compound & space group & system & method & remark & result \\
\hline
SrRh$_2$F$_{11}$ & #72 & - & ML-r²SCAN & - & plasma frequency 0.43 eV \\
amorphous Ta0.9Nd0.1O1.75N0.44 on Si & - & - & ML-r²SCAN with hybrid band edges & a learned potential made the glass; this method failed a lab check; 4f levels left out & electron barrier 0.44 eV \\
(001) HgTe surface & #62 & - & an ML model of the study of adsorption in HSE06+D4 (starting from r²SCAN's structures) & - & adsorption energy of H by HSE06+D4 0.91 eV \\
La2Ca3Ti4 & P-3m1 & - & ML-r²SCAN & - & plasma frequency 1.77 eV \\
ZrP$_4$Ru$_3$Rh$_5$ & #83 & - & ML-r²SCAN & - & shear modulus 91 GPa \\
CoIr8 & I4/mmm & - & ML-r²SCAN & without LO-TO splitting & top optical phonon 212 cm-1 \\
AgZnGaTe$_3$ & #20 & temperature: 300 & ML-r²SCAN & - & mean lattice thermal conductivity with one isotope of each element at 300 K by the Boltzmann equation in r2SCAN 2.74 W/(m K) \\
Hf$_{0.8}$Sm$_{0.2}$O$_{1.9}$ in contact with 4H-SiC & - & - & ML-r²SCAN with hybrid band edges & a learned potential made the glass; this method failed a lab check; 4f levels left out & electron barrier 0.71 eV \\
TiPdB & #62 & neutral Pd vacancy, Pd-rich & ML-r²SCAN & - & defect formation energy 2.19 eV \\
In2TeO6 & P42/mnm & neutral O vacancy, O-rich & ML-r²SCAN+rVV10 & - & defect formation energy 3.03 eV \\
HoBiS$_3$ & #62 & - & ML-r²SCAN & - & static permittivity 30.4 \\
MgGaOSCl & #164 & at T = 300 K & ML-r²SCAN & - & isotopically pure lattice thermal conductivity 12.8 W/(m K) \\
(001) Ca$_2$ScNi$_7$P$_3$ surface & #119 & - & ML-r²SCAN & - & work function 2.29 eV \\
monolayer WSSe (Se side down)/Ag(110) interface & - & - & ML-r²SCAN+rVV10 with HSE06 band edges & this method failed a lab check & electron barrier 0.64 eV \\
Hg0.375Mg0.625Te/Zn0.125Cd0.125Mg0.75Te on CdTe(001) & - & - & ML-HSE06+SOC & this method failed a lab check & electron barrier from the first layer into the second 0.76 eV \\
Au & #225 & dilute Pt impurity & ML-r²SCAN & - & heat of solution from its element 0.05 eV \\
(0001) TaMn$_{24}$CrSi$_6$ surface & #164 & - & ML-r²SCAN & - & surface energy 1.87 J/m2 \\
ZrO$_2$ with a crystalline W$_3$Ta overlayer & - & - & ML-r²SCAN & a learned potential made the glass; this method failed a lab check & effective work function 3.90 eV \\
amorphous Th0.9Hf0.1O2 on monolayer MoTe2 & - & - & ML-r²SCAN with hybrid band edges & a learned potential made the glass; this method failed a lab check & electron barrier 2.22 eV \\
(01-15) SrMg$_2$V$_2$O$_8$ surface & #148 & from the bulk band edges & ML-r²SCAN & - & ionization energy 7.97 eV \\
Ag8MnLu7Te16 & I-4 & - & ML-HSEsol & - & predicted band gap 0.00 eV \\
Ta$_6$MoPt & #139 & - & ML-r²SCAN & - & energy of formation -0.27 eV/atom \\
KIn5Te8 & P2 & - & ML-r²SCAN & - & energy of formation -0.57 eV/atom \\
(001) RbIBr surface & #139 & from the bulk band edges & ML-HSE & - & ionization energy 6.33 eV \\
Ga$_{0.625}$Al$_{0.375}$As/In$_{0.5625}$Al$_{0.3125}$Ga$_{0.125}$P heterostructure, strained to In$_{0.5}$Ga$_{0.5}$As (110) & - & - & ML-HSE06+SOC & this method failed a lab check & electron barrier from the first layer into the second 0.18 eV \\
Sc4Nb3CoGe4 & P-4 & - & ML-r²SCAN & - & phonon-limited resistivity at 300 K 107 μΩ cm \\
Si in Co at 550 K & - & - & ML-r²SCAN & - & free energy of segregation to grain boundaries -0.29 eV \\
Ca$_3$ThCu$_3$Pb$_9$ & #25 & - & ML-PBEsol+SOC & - & phonon-limited resistivity at 300 K 48 μΩ cm \\
Ga$_{0.6875}$In$_{0.3125}$As/In$_{0.75}$Al$_{0.25}$As$_{0.5}$Sb$_{0.5}$ heterostructure, strained to InAs (001) & - & - & ML-HSE06+SOC & this method failed a lab check & hole barrier from the first layer into the second -0.09 eV \\
a-Ag$_7$Mg$_{23}$Te$_{70}$ & - & - & ML-r²SCAN+rVV10 & a learned potential made the glass & Young's modulus 29.8 GPa \\
Pd$_3$AuBi & #11 & neutral Bi vacancy, Bi-rich & ML-r²SCAN & - & defect formation energy 1.85 eV \\
F-43m GaP(110)/Pmmn Cu$_3$Al(001) stack & - & - & ML-r²SCAN+rVV10 & this method failed a lab check & work of separation 1.58 J/m² \\